{"compound": "In(101) on top of X2 oxyorthosilicate-structured Y2SiO5(001)", "method": "ML-r²SCAN+rVV10", "remark": "this method failed a lab check", "reversible work per unit area to separate the interface into two free surfaces [J/m^2]": 0.73}
{"compound": "TiN(001) on LaInO3(100) (orthorhombic perovskite structure)", "method": "ML-r²SCAN+rVV10", "remark": "this method failed a lab check", "reversible work per unit area to separate the interface into two free surfaces [J/m^2]": 1.86}
{"compound": "Ir(001) on ZnAl2O4(001) (spinel structure)", "method": "ML-r²SCAN+rVV10", "remark": "this method failed a lab check", "reversible work per unit area to separate the interface into two free surfaces [J/m^2]": 1.34}
{"compound": "Cu3Au(111) on W2C(111) (ζ-Fe2N structure)", "method": "ML-r²SCAN+rVV10", "remark": "this method failed a lab check", "reversible work per unit area to separate the interface into two free surfaces [J/m^2]": 3.04}
{"compound": "Pt(001) on top of Sr-terminated cubic perovskite-structured SrVO3(001)", "method": "ML-r²SCAN+rVV10", "remark": "this method failed a lab check", "reversible work per unit area to separate the interface into two free surfaces [J/m^2]": 1.64}
{"compound": "Cu3Au(111) on C-ended Ti3AlC(111) (antiperovskite structure)", "method": "ML-r²SCAN+rVV10", "remark": "this method failed a lab check", "reversible work per unit area to separate the interface into two free surfaces [J/m^2]": 3.33}
{"compound": "CuPd(110) on top of molybdenum disilicide-structured MoSi2(110)", "method": "ML-r²SCAN+rVV10", "remark": "this method failed a lab check", "reversible work per unit area to separate the interface into two free surfaces [J/m^2]": 3.81}
{"compound": "Cd(0001) on top of Al2O3(11−20) (corundum type)", "method": "ML-r²SCAN+rVV10", "remark": "this method failed a lab check", "reversible work per unit area to separate the interface into two free surfaces [J/m^2]": 0.55}
{"compound": "Al(111) on top of Fe2P-structured Pd2Si(11−21)", "method": "ML-r²SCAN+rVV10", "remark": "this method failed a lab check", "reversible work per unit area to separate the interface into two free surfaces [J/m^2]": 2.58}
{"compound": "CuZn(110) on top of tungsten carbide-structured MoC(10−11)", "method": "ML-r²SCAN+rVV10", "remark": "this method failed a lab check", "reversible work per unit area to separate the interface into two free surfaces [J/m^2]": 2.96}
{"compound": "Os(0001) on top of fluorite-structured CeO2(110)", "method": "ML-r²SCAN+rVV10", "remark": "this method failed a lab check", "reversible work per unit area to separate the interface into two free surfaces [J/m^2]": 1.75}
{"compound": "Os(0001) on top of scheelite-structured CaMoO4(001)", "method": "ML-r²SCAN+rVV10", "remark": "this method failed a lab check", "reversible work per unit area to separate the interface into two free surfaces [J/m^2]": 1.00}
{"compound": "Re(0001) on Al-ended AlB2(0001) (aluminium diboride structure)", "method": "ML-r²SCAN+rVV10", "remark": "this method failed a lab check", "reversible work per unit area to separate the interface into two free surfaces [J/m^2]": 4.17}
{"compound": "Ce(001) on top of scheelite-structured SrMoO4(001)", "method": "ML-r²SCAN+rVV10", "remark": "this method failed a lab check", "reversible work per unit area to separate the interface into two free surfaces [J/m^2]": 1.71}
{"compound": "Tl(0001) on Ta2Si(101) (CuAl2 structure)", "method": "ML-r²SCAN+rVV10", "remark": "this method failed a lab check", "reversible work per unit area to separate the interface into two free surfaces [J/m^2]": 1.86}
{"compound": "Tl(0001) on top of CrB-structured TaB(101)", "method": "ML-r²SCAN+rVV10", "remark": "this method failed a lab check", "reversible work per unit area to separate the interface into two free surfaces [J/m^2]": 1.71}
{"compound": "Al3Sc(111) on top of WC-terminated ζ-Fe2N-structured W2C(110)", "method": "ML-r²SCAN+rVV10", "remark": "this method failed a lab check", "reversible work per unit area to separate the interface into two free surfaces [J/m^2]": 3.63}
{"compound": "Pt(001) on CeO2(111) (fluorite structure)", "method": "ML-r²SCAN+rVV10", "remark": "this method failed a lab check", "reversible work per unit area to separate the interface into two free surfaces [J/m^2]": 1.59}
{"compound": "Rh(001) on top of Zr-terminated aluminium diboride-structured ZrB2(0001)", "method": "ML-r²SCAN+rVV10", "remark": "this method failed a lab check", "reversible work per unit area to separate the interface into two free surfaces [J/m^2]": 6.07}
{"compound": "Ca(111) on top of BaO-terminated cubic perovskite-structured BaSnO3(001)", "method": "ML-r²SCAN+rVV10", "remark": "this method failed a lab check", "reversible work per unit area to separate the interface into two free surfaces [J/m^2]": 1.06}
{"compound": "Nb(110) on NbC(001) (rock salt structure)", "method": "ML-r²SCAN+rVV10", "remark": "this method failed a lab check", "reversible work per unit area to separate the interface into two free surfaces [J/m^2]": 3.73}
{"compound": "TiAl(101) on Al-ended Ta2AlC(0001) (211 MAX structure)", "method": "ML-r²SCAN+rVV10", "remark": "this method failed a lab check", "reversible work per unit area to separate the interface into two free surfaces [J/m^2]": 3.37}
{"compound": "Ag(001) on top of lithium niobate-structured LiTaO3(11−20)", "method": "ML-r²SCAN+rVV10", "remark": "this method failed a lab check", "reversible work per unit area to separate the interface into two free surfaces [J/m^2]": 0.73}
{"compound": "Sb(0001) on top of matlockite-structured LaOCl(001)", "method": "ML-r²SCAN+rVV10", "remark": "this method failed a lab check", "reversible work per unit area to separate the interface into two free surfaces [J/m^2]": 0.23}